Surrogate-model predictions for possibly hypothetical materials:

| compound | space group | functional | interband ε2 at 1 eV |
|---|---|---|---|
| ScZr2Co3 | Fddd | ML-r²SCAN | 24.6 |
| Cu-In-Ga compound CuIn2Ga8 | P4/mmm, no. 123 | ML-r²SCAN | 87 |
| Cr4Na4S3Sc2Tl2 | P-3m1, no. 164 | ML-r²SCAN | 16.1 |
| Sc-Ni-Ti compound Sc6NiTi2 | P-62m, no. 189 | ML-r²SCAN | 33.6 |
| Mg-Pd-Sn compound Mg2Pd3Sn2 | R3m, no. 160 | ML-r²SCAN | 20.6 |
| Ba2Cu3Si | P4/m | ML-r²SCAN | 25.1 |
| Y-Pt-Al compound YPtAl | P63/mmc, no. 194 | ML-r²SCAN | 27.0 |
| Ca-Pd-Au-Zn compound CaPd2Au2Zn | Cmmm, no. 65 | ML-r²SCAN | 27.3 |
| Y2Fe4CuIr4Pd6 | C2/m | ML-r²SCAN | 45.1 |
| Cu6P2Pd | C2/m, no. 12 | ML-r²SCAN | 26.0 |
| ordered Ti0.5Zr1.5SnC | P3m1, no. 156 | ML-r²SCAN | 23.4 |
| scandium silver antimonide (Sc3AgSb4) | Immm, no. 71 | ML-r²SCAN | 23.0 |